Learned estimates of DFT results for real and hypothetical materials:

With ML-r2SCAN+rVV10 with HSE06 band edges, we obtain for single-layer WSi2N4 contacted by TiTe2 (remark: this method failed a lab check) an electron barrier of 2.0 eV.

With ML-r2SCAN+rVV10, we obtain for BiTaS4 (C2/m) a shear modulus of 22 GPa.

With ML-r²SCAN, we obtain for the (10-10) surface plane of Y3V2Si3 (P63/mcm) a work function of 3.0 eV.

With ML-r2SCAN+rVV10 on a learned potential's paths, we obtain for Sb vacancy (V_Sb) diffusion in antimony trioxide (Sb2O3) (R-3m) (ion charge: 3, path: the easiest) a migration barrier of 0.9 eV.

Calculations on Ba4SrAs4 (Cmce) with ML-r2SCAN+rVV10 yield a mean lattice thermal conductivity with one isotope of each element at 300 K by the Boltzmann equation in r2SCAN of 1.0 W/(m K).

With ML-r2SCAN+rVV10, we obtain for the Sr2N bilayer (remark: this method failed a lab check) a work of separation of 0.47 J/m².

With ML-HSE, we obtain for Rb2TeCl2F4 (P-1) a predicted band gap of 4.8 eV.

With ML-r2SCAN+rVV10, we obtain for cubic RuAl(100) on orthorhombic Cs2S3(010) (remark: this method failed a lab check) a work of separation of 2.2 J/m².